Estimates, from a fitted model

Columns: ML-estimated volume per atom [Å³]; ML-estimated highest phonon frequency [cm⁻¹]
KCoH4ClO6F (#11), 11.4, 2744
SrMnCrTaO6, 11.7, 828
Sr4B3Br2N5, 19.6, 2001
FeGe2C4Te4Br6, 29, 1015
NaYGeO4, 14.0, 805
Ho4InSbS9, 22, 369
TeH2W3Se5S11, 23, 1178
Sc2W4O11 (scandium tungsten oxide), 11.4, 803
Sc-Sn-Zn compound ScSnZn, 20, 246
Sc3SnTe (scandium tin telluride), 23, 271
Sr4AsO(AlO3)3, 14.9, 927
Gd1.99Ho0.01Se2S (#164), 25, 265
Ba6Ru2PtHg2O12, 17.1, 681
NaMnCrO3 (sodium manganese chromium oxide), 10.6, 563
Rh2Sb2Y, 20, 239
SmTa3O9, 12.4, 924